Rough figures, taken from calculations and perturbed at random

Calculations on Na replacing a Zn atom beside substitutional Al on the Zn sublattice in wurtzite ZnO with approximate HSE06 (remark: a level of Na_Zn may be missing) yield a charge-conserving binding energy for Al_Zn(+1) + Na_Zn(-1) → Al_Zn–Na_Zn(0) of -0.18 eV.
Calculations on the Li_Al-Y_Al complex in wurtzite AlN with approximate HSE06 yield a neutral binding energy of -0.1 eV.
With approximate HSE06, we obtain for a complex of sulfur at an oxygen site and a V_Ga vacancy in monoclinic Ga2O3 (remark: S_O–v_Ga(+5) may not be converged; S_O–v_Ga can rearrange into a lower defect; S_O(+4) may not be converged; the host may rearrange around S_O(+4); v_Ga(+1) can rearrange into a lower defect; the host may rearrange around v_Ga(+1); v_Ga can rearrange into a lower defect) a binding energy (positive if they attract) (S_O(+4) + v_Ga(+1) → S_O–v_Ga(+5)) of 7.25 eV.
With approximate HSE06, we obtain for the first-neighbour pair formed by Mg substituting for Al and the Ga-on-Al substitution in θ-Al2O3 a fixed-charge binding energy (q = +1) of -0.35 eV.
With approximate HSE06, we obtain for a complex of As in place of one Si atom and B at a Si site in zinc-blende SiGe (F-43m) (an ordered alloy) (remark: As_Si–B_Si(0) can rearrange into a lower defect; B_Si(-1) can rearrange into a lower defect) a binding energy (positive if they attract) (between neutral defects) of 1.45 eV.
With approximate HSE06, we obtain for B occupying one Si site directly beside As occupying one Si site in c-Si a binding energy of the neutral pair of 0.94 eV.
With approximate HSE06, we obtain for a complex of a vacant O site and F at a site normally held by O at nearest-neighbour separation in HfO2 (Pca21) a binding energy of the pair in charge state +2 of -0.29 eV.
With approximate HSE06, we obtain for interstitial fluorine beside a vacant gallium site in hexagonal GaN (remark: v_Ga–F_i can rearrange into a lower defect; F_i can rearrange into a lower defect) a complex binding energy, v_Ga(0) + F_i(+1) → v_Ga–F_i(+1) of 3.5 eV.
With approximate HSE06, we obtain for Al at a site normally held by Zn immediately neighbouring Al at a site normally held by Zn in sphalerite ZnSe a binding energy (positive if they attract) (Fermi level at the valence band's top) of -0.69 eV.
Calculations on the nearest-neighbour configuration of the Ge-on-Zr substitution and a single C atom replacing O in monoclinic ZrO2 with approximate HSE06 (remark: the host may rearrange around C_O–Ge_Zr(+6); C_O–Ge_Zr(+6) may not be converged; C_O(+6) may not be converged) yield a charge-conserving binding energy for C_O(+6) + Ge_Zr(0) → C_O–Ge_Zr(+6) of 0.62 eV.
With approximate HSE06, we obtain for one F atom in place of a host C atom adjacent to P occupying one C site in 4H-SiC (P63mc) a binding energy (positive if they attract) (F_C(0) + P_C(+1) → F_C–P_C(+1)) of 1.17 eV.
With approximate HSE06, we obtain for a single Si atom replacing Ga directly beside Si occupying one Ga site in InGaZnO4 (P2/m) (an ordered alloy) a fixed-charge binding energy (q = +2) of -0.5 eV.
Calculations on Mg at a Si site paired with interstitial H in β-Si3N4 with approximate HSE06 yield a binding energy (positive if they attract) (Mg_Si(-1) + H_i(+1) → Mg_Si–H_i(0)) of 1.09 eV.
With approximate HSE06, we obtain for the Si_Sb substitutional defect paired with a single Ga atom replacing Sb at nearest-neighbour distance in zinc-blende GaSb (F-43m) (remark: Ga_Sb(-1) may not be converged) a binding energy of the pair in charge state -2 of 0 eV.
Calculations on the 1NN complex of Al on the Ge sublattice with the H_i defect in alpha-quartz GeO2 (P3121) with approximate HSE06 yield a neutral binding energy of 4.92 eV.